Estimated by a model fitted to DFT

ZnS in F-43m, Sn migration by the vacancy mechanism, zinc-blende, on Zn's site, paired with a vacancy of Zn, charge -2 | ML-predicted r²SCAN | migration barrier: 1.56 eV
In2O3 in Ia-3, Zn migration by the interstitial mechanism, bixbyite, charge 0 | ML-predicted r²SCAN | migration barrier: 0.63 eV
garnet Y3Al5O12 in Ia-3d, interstitial I (I_{i}) diffusion, 1+ charge state | estimated HSE06 | migration barrier: 1.12 eV
TaN in P-6m2, W migration by the vacancy mechanism, WC-type, on N's site, paired with a vacancy of N | ML-predicted r²SCAN | migration barrier: 4.78 eV
rhombohedral YOF in R-3m, interstitial W (W_{i}) diffusion, 3+ charge state | ML-estimated r²SCAN | migration barrier: 1.99 eV
β-Ga2O3 in C2/m, interstitial Au (Au_{i}) diffusion, 3+ charge state | ML-HSE06 | migration barrier: 1.15 eV
ZnSe, vacancy-assisted diffusion of substitutional Mo on Zn sites, 2+ charge state | ML-predicted r²SCAN | migration barrier: 1.9 eV
ZnO, vacancy-assisted diffusion of substitutional Ge on Zn sites, neutral charge state | ML-r²SCAN | migration barrier: 1.69 eV
GaSb, interstitial F (F_{i}) diffusion, 1+ charge state | surrogate HSE06 | migration barrier: 1.35 eV
zinc-blende BAs in F-43m, interstitial Cr (Cr_{i}) diffusion, neutral charge state | ML-HSE06 | migration barrier: 2.5 eV
orthorhombic Si2N2O in Cmc2_1, interstitial vanadium diffusion, 3+ charge state | ML-estimated r²SCAN | migration barrier: 0.93 eV
rock-salt TaC in Fm-3m, vacancy-assisted diffusion of substitutional Au on Ta sites | estimated r²SCAN | migration barrier: 4.81 eV
Mo, vacancy-assisted diffusion of substitutional Ba on Mo sites | surrogate r²SCAN | migration barrier: 1.93 eV
C in Fd-3m, Cr migration by the vacancy mechanism, diamond-cubic, on C's site, paired with a vacancy of C, charge -2 | surrogate r²SCAN | migration barrier: 7.51 eV
3C-SiC in F-43m, vacancy-assisted diffusion of substitutional Y on Si sites, neutral charge state | ML-r²SCAN | migration barrier: 5.21 eV
TiO2 in P42/mnm, Sb migration by the interstitial mechanism, rutile, charge +3 | surrogate r²SCAN | migration barrier: 1.45 eV